Surrogate-model predictions

Task: estimate the estimated HSE06 result for a nearest-neighbor pair of a Li atom at an interstitial site and a V_O vacancy in monoclinic HfO2 [P21/c].
Answer: neutral complex dissociation energy 1.35 eV

Task: estimate the ML-HSE06 result for C on N's site next to interstitial F in bulk hexagonal BN.
Answer: pair binding energy (C_N(0) + F_i(0) → C_N–F_i(0)) 2.72 eV

Task: estimate the surrogate HSE06 result for La replacing an In atom paired with Si at a P site in zinc-blende InP.
Answer: reaction energy gain for La_In(0) + Si_P(-1) + h⁺ → La_In–Si_P(0) 0.13 eV

Task: estimate the ML-predicted HSE06 result for P migration by the interstitial mechanism in Ge [Fd-3m] (diamond-cubic, charge +1).
Answer: migration enthalpy 0.48 eV